Approximate values: calculated results with some random noise added.

Based on approximate r2SCAN with HSE06 band edges, the Φ_Bn for the Nb4N5/AlN (000-1) contact (remark: this method failed its lab check) is estimated at about 0.5 eV.
The approximate HSE06 with spin–orbit coupling ΔSBH for electrons for substitutional C on Ge site 1 (3 Ge and 1 Si neighbors) in the film of the amorphous Ti0.50(Si,Ge)0.50/Si0.5Ge0.5 contact (sample 17) is about -0.19 eV.
If approximate r²SCAN is used for selenium substituted for arsenic or phosphorus at the interface between In0.5Ga0.5P and the GaAs(001) substrate (0.78×10¹⁴ atoms/cm²), the resulting segregation energy from bulk In0.5Ga0.5P is 0.02 eV.
Within the approximate r²SCAN approximation, the segregation energy from bulk GaN for an interstitial hydrogen atom at the interface of In0.25Ga0.75N grown on (0001)-oriented GaN (0.95×10¹⁴ atoms/cm²) takes the value about -0.6 eV.
Applied to the (Y_Al–Li_Al) defect complex in AlN (aluminum nitride), approximate HSE gives the complex binding energy ((Li_Al-Y_Al)⁻ formed from Li_Al⁻ + Y_Al⁰, isolated defects minus complex) as about 0.17 eV.
The table lists the approximate r2SCAN+rVV10 with HSE06 band edges Φ_Bp for BaZnO2 (10-10) [P3_121] contacted by TaP (101) [I4_1md] (remark: this method failed a lab check: a barrier's change between two metals on one substrate) as 4.09 eV.
For the (Li_Ga–Fe_Ga) defect complex in GaN (gallium nitride), the complex binding energy (neutral pair from neutral constituents, isolated defects minus complex) expected from approximate HSE is 0.43 eV.
Evaluating the energy for Ga-site substitution in the In0.5Ga0.5P interior with respect to the main interfacial site for Be in place of Ga or In at the interface of In0.5Ga0.5P on GaAs(001) (1.56×10¹⁴ per cm²) with approximate r²SCAN gives 0.20 eV.
With approximate r2SCAN+rVV10 with HSE06 band edges, the valence band offset ΔE_v (positive if lower in the substrate) for Al2O3 (0001) [R-3c] on top of MoTe2 (0001) [P6_3/mmc] is about -2.0 eV.
According to approximate PBE0, the complex binding energy ((Sn_Zn-Vac_O)⁴⁺ formed from Sn_Zn²⁺ + Vac_O²⁺, isolated defects minus complex) for the (Vac_O–Sn_Zn) defect complex in ZnO (zinc oxide) (remark: Sn_Zn–v_O(+4) may not be converged) equals -2.13 eV.
Note on Al0.5Ga0.5Sb/In0.125Al0.125Ga0.75Sb on InAs(001): conduction band offset ΔE_c (positive if lower in the first layer) with approximate HSE06 with spin–orbit coupling is -0.4 eV.
If you need the charge-state transition level (0/2-) referenced to the VBM for Sr on Zr's site next to Sr on Zr's site in monoclinic ZrO2 (P21/c) (remark: the host may rearrange around Sr_Zr–Sr_Zr(0); the host may rearrange around Sr_Zr–Sr_Zr(-2)), approximate HSE gives about 2.09 eV.
In approximate r2SCAN+rVV10 with HSE06 band edges, the conduction band offset ΔE_c (positive if lower in the substrate) associated with SiO2 (100) [I-42d] on top of CdSe (110) [F-43m] is 3.5 eV.
